Estimated by a model fitted to DFT

P63/mmc Ta4AlC3(0001) on I-42d CuInS2(101)
functional: estimated r2SCAN+rVV10
remark: this method failed a lab check: work of separation
work of separation W_sep: 2.68 J m⁻²

YMg(100)/calcium tungstate (001)
functional: estimated r2SCAN+rVV10
remark: this method failed a lab check: work of separation
work of separation W_sep: 3 J m⁻²

RbSmSe2(10-14)/RbSmO2(10-14)
functional: estimated r2SCAN+rVV10
work of separation W_sep: 0.62 J m⁻²

calcium(111)/palladium monogermanide (101)
functional: estimated r2SCAN+rVV10
work of separation W_sep: 2.36 J m⁻²

Pt2B(10-10)/cobalt monoboride (210)
functional: estimated r2SCAN+rVV10
work of separation W_sep: 3.4 J m⁻²

dicobalt boride (211)/YZn(100)
functional: estimated r2SCAN+rVV10
work of separation W_sep: 4 J m⁻²

hexagonal boron nitride (0001)/silicon disulfide (100)
functional: estimated r2SCAN+rVV10
work of separation W_sep: 0.16 J m⁻²

tantalum monoboride (010)/hexagonal niobium nitride (10-10)
functional: estimated r2SCAN+rVV10
work of separation W_sep: 4.14 J m⁻²

Mo3Te4(01-12)/lanthanum yttrium oxide (100)
functional: estimated r2SCAN+rVV10
remark: this method failed a lab check: work of separation
work of separation W_sep: 0.68 J m⁻²

copper dialuminide (110)/SrCaGe(001)
functional: estimated r2SCAN+rVV10
remark: this method failed a lab check: work of separation
work of separation W_sep: 1.72 J m⁻²

P63/mmc Ta2GaC(0001) on P63/mcm Y5Ge3(0001)
functional: estimated r2SCAN+rVV10
work of separation W_sep: 3.33 J m⁻²

silver(001) on tantalum pentoxide (111) (B-type pentoxide type)
functional: estimated r2SCAN+rVV10
remark: this method failed a lab check: a work of adhesion's change between two substrates
work of separation W_sep: 0.61 J m⁻²

niobium(110)/titanium trialuminide (001)
functional: estimated r2SCAN+rVV10
work of separation W_sep: 3.97 J m⁻²

LaPt2(100)/tetragonal yttrium disilicide (101)
functional: estimated r2SCAN+rVV10
work of separation W_sep: 2.51 J m⁻²

lead(111) on titanium disilicide (010) (C49 structure)
functional: estimated r2SCAN+rVV10
remark: this method has passed no lab check, and failed one on pairs that react
work of separation W_sep: 1.34 J m⁻²

lanthanum antimonide (100)/barium disilicate (100)
functional: estimated r2SCAN+rVV10
remark: this method failed a lab check: work of separation
work of separation W_sep: 0.55 J m⁻²